Estimated by a model fitted to DFT

Within ML-predicted r2SCAN+rVV10, a 3C-Ag(111)/hexagonal NbN(10-10) stack is found to have an interface separation energy of 1.4 J/m².
Pnma PdSi(011) on R-3m CaCN2(01-12) was studied in ML-predicted r2SCAN+rVV10 (remark: this method failed a lab check: work of separation), where its interface separation energy equals 1 J/m².
a hexagonal Pm(0001)/hexagonal Ti2GaC(10-10) stack was studied in ML-predicted r2SCAN+rVV10, where its interface separation energy equals 2.2 J/m².
Within ML-predicted r2SCAN+rVV10, R-3m RbLaS2(10-11) on P-3m1 CaMg2As2(0001) is found to have an interface separation energy of 0.5 J/m².
Within ML-predicted r2SCAN+rVV10, a face-centered cubic Pt(110)/tetragonal K2MgH4(001) stack (remark: this method failed a lab check: work of separation) is found to have an interface separation energy of 2 J/m².
an inverse perovskite Ti3AlN(110)/hexagonal InGaO3(10-10) stack was studied in ML-predicted r2SCAN+rVV10 (remark: this method failed a lab check: work of separation), where its interface separation energy equals 3.3 J/m².
a cubic Pd3Sn(100)/orthorhombic BiTi8O7(010) stack was studied in ML-predicted r2SCAN+rVV10, where its interface separation energy equals 2.9 J/m².
Within ML-predicted r2SCAN+rVV10, P-3m1 NiTe2(0001) on Fd-3m Si(111) (remark: this method failed a lab check: work of separation) is found to have an interface separation energy of 1.7 J/m².
a monoclinic Ir4Si5(001)/rhombohedral RbHoSe2(11-20) stack was studied in ML-predicted r2SCAN+rVV10 (remark: this method failed a lab check: work of separation), where its interface separation energy equals 1.2 J/m².
a monoclinic HfSe3(001)/orthorhombic KAuO2(011) stack was studied in ML-predicted r2SCAN+rVV10, where its interface separation energy equals 0.3 J/m².
Within ML-predicted r2SCAN+rVV10, a hexagonal Ti(10-11)/cubic PbSe(110) stack (remark: this method failed a lab check: work of separation) is found to have an interface separation energy of 2.3 J/m².
Within ML-predicted r2SCAN+rVV10, Pm-3m YMg(110) on Fm-3m LaS(100) is found to have an interface separation energy of 1.1 J/m².